ML-DFT-r2SCAN gives TiHfSnC (P63mc) a stiffness matrix element C44 of 98 GPa. ML-r2SCAN+rVV10 gives Bi2Ge3S6 (C2/m) a stiffness matrix element C44 of 19 GPa. ML-DFT-r2SCAN predicts that MgZr2ScMn2In2Pt3 (P4mm) has a stiffness matrix element C44 of 64 GPa. ML-DFT-r2SCAN predicts that Ca5Au4 (C2/m) has a stiffness matrix element C44 of 21 GPa. ML-DFT-r2SCAN predicts that NiPd4 (I4/mmm) has a stiffness matrix element C44 of 91 GPa. ML-DFT-r2SCAN predicts that Sc2RuIn8 (P-4) has a stiffness matrix element C44 of 34 GPa. ML-DFT-r2SCAN gives Rb6LuTiOF11 (P1) a stiffness matrix element C44 of 15 GPa. ML-DFT-r2SCAN predicts that Mn6ZrO8 (Fm-3m) has a stiffness matrix element C44 of 63 GPa.